Learned estimates of DFT results for materials that may not exist

Crystal, Symmetry, Theory, Conduction-band effective mass [m₀]
Na2CeInS4, #10, ML-r²SCAN+rVV10, 0.51